Estimated by a model fitted to DFT

cubic Laves phase YPt2(110) on top of monoclinic ZrS3(001)
functional: ML-predicted r²SCAN+rVV10
remark: this method failed a lab check: work of separation
work of separation: 1.8 J/m^2

tetragonal ZnSnP2(100) on top of defect chalcopyrite ZnIn2Se4(001)
functional: ML-predicted r²SCAN+rVV10
work of separation: 0.8 J/m^2

α-Th(100) on top of L21 Co2FeGa(100)
functional: ML-predicted r²SCAN+rVV10
work of separation: 3.7 J/m^2

cubic GaAs(110) on top of orthorhombic LaAsTe(001)
functional: ML-predicted r²SCAN+rVV10
work of separation: 0.6 J/m^2

cubic TiIr3(100) on top of cubic GaAs(110)
functional: ML-predicted r²SCAN+rVV10
remark: this method failed a lab check: work of separation
work of separation: 3.2 J/m^2

P-62m TaN(10-11) on P2/c YTaO4(001)
functional: ML-predicted r²SCAN+rVV10
remark: this method failed a lab check: work of separation
work of separation: 1.9 J/m^2

P63/mmc RhTe(10-11) on R-3m Sb(0001)
functional: ML-predicted r²SCAN+rVV10
work of separation: 1.2 J/m^2

TiAl3-type NbGa3(101) on top of orthorhombic PtSi(011)
functional: ML-predicted r²SCAN+rVV10
work of separation: 2.5 J/m^2

Al(111) deposited on Ti-terminated 211 MAX-structured Ti2SnC(0001)
functional: ML-predicted r²SCAN+rVV10
remark: this method has passed no lab check, and failed one on pairs that react
work of separation: 3.7 J/m^2

cubic LaRh2(100) on top of hexagonal HfB2(0001)
functional: ML-predicted r²SCAN+rVV10
work of separation: 4.7 J/m^2

cubic Si(111) on top of scheelite-type CaWO4(112)
functional: ML-predicted r²SCAN+rVV10
work of separation: 1.2 J/m^2

tetragonal ZrSiS(001) on top of hexagonal Ta4AlC3(0001)
functional: ML-predicted r²SCAN+rVV10
work of separation: 2.4 J/m^2

NaCl-type ThP(100) on top of hexagonal Hf(10-10)
functional: ML-predicted r²SCAN+rVV10
work of separation: 2.5 J/m^2

trigonal Ge2As2Te5(0001) on top of tetragonal La2O2Te(101)
functional: ML-predicted r²SCAN+rVV10
work of separation: 0.4 J/m^2

cubic Ni3Ge(111) on top of body-centered cubic Li(110)
functional: ML-predicted r²SCAN+rVV10
work of separation: 2.2 J/m^2

orthorhombic ScGe(010) on top of rhombohedral NiCl2(0001)
functional: ML-predicted r²SCAN+rVV10
remark: this method failed a lab check: work of separation
work of separation: 0.4 J/m^2

cubic LaZn(110) on top of cubic YbHg(100)
functional: ML-predicted r²SCAN+rVV10
work of separation: 2 J/m^2

cubic V3Sn(110) on top of β-Ta2N(10-10)
functional: ML-predicted r²SCAN+rVV10
work of separation: 5.3 J/m^2

Fm-3m Cu(111) on P6/mmm NdGa2(0001)
functional: ML-predicted r²SCAN+rVV10
work of separation: 2.8 J/m^2

hexagonal Hf5Ge3(0001) on top of hexagonal Zr5Si3(0001)
functional: ML-predicted r²SCAN+rVV10
work of separation: 4.5 J/m^2

tetragonal TaTe4(100) on top of body-centered cubic Nb(100)
functional: ML-predicted r²SCAN+rVV10
work of separation: 2.9 J/m^2

post-perovskite CaPtO3(110) on top of cubic HfO2(110)
functional: ML-predicted r²SCAN+rVV10
work of separation: 2.6 J/m^2

Os(0001) deposited on rock salt-structured LiCl(110)
functional: ML-predicted r²SCAN+rVV10
remark: this method failed a lab check: a work of adhesion's change between two substrates
work of separation: 0.7 J/m^2

cubic YPt3(110) on top of cubic Rb2O(111)
functional: ML-predicted r²SCAN+rVV10
remark: this method failed a lab check: work of separation
work of separation: 1.2 J/m^2

cubic TmAu(111) on top of rhombohedral Al4C3(0001)
functional: ML-predicted r²SCAN+rVV10
remark: this method failed a lab check: work of separation
work of separation: 1.6 J/m^2

P42/mnm IrO2(110) on Cmmm Ta5B6(010)
functional: ML-predicted r²SCAN+rVV10
work of separation: 4 J/m^2

Sb(0001) deposited on HfO2(100) (polar orthorhombic hafnia type)
functional: ML-predicted r²SCAN+rVV10
remark: this method failed a lab check: a work of adhesion's change between two substrates
work of separation: 0.4 J/m^2

Pm-3m SrHg(111) on P63/mmc LiNbO2(0001)
functional: ML-predicted r²SCAN+rVV10
remark: this method failed a lab check: work of separation
work of separation: 1.2 J/m^2

NaCl-type ThSe(100) on top of rhombohedral MnTiO3(01-12)
functional: ML-predicted r²SCAN+rVV10
remark: this method failed a lab check: work of separation
work of separation: 1.5 J/m^2

B35 CoSn(10-10) on top of tetragonal Ba2TiSi2O8(100)
functional: ML-predicted r²SCAN+rVV10
remark: this method failed a lab check: work of separation
work of separation: 1 J/m^2

Cmcm YSi(001) on Fd-3m Ge(110)
functional: ML-predicted r²SCAN+rVV10
remark: this method failed a lab check: work of separation
work of separation: 1.7 J/m^2

Ni(111) deposited on SiC(10−10) (4H type)
functional: ML-predicted r²SCAN+rVV10
remark: this method failed its lab check
work of separation: 3.6 J/m^2